Surrogate-model predictions

* orthorhombic SrNbO3(010)/hcp Os(0001): surrogate r²SCAN+rVV10 interfacial work of separation 2.91 J m⁻²
* cubic La(111)/orthorhombic ZrGe2(001): surrogate r²SCAN+rVV10 interfacial work of separation 2.48 J m⁻²
* Pt3Sn(111)/anti-CdI2-type Ta2C(01−11) stack: surrogate r²SCAN+rVV10 (remark: this method has passed no lab check, and failed one on pairs that react) interfacial work of separation 3.73 J m⁻²
* Pnma Ni2Ge(100) on C2221 Y3TaO7(010): surrogate r²SCAN+rVV10 (remark: this method failed a lab check: work of separation) interfacial work of separation 1.29 J m⁻²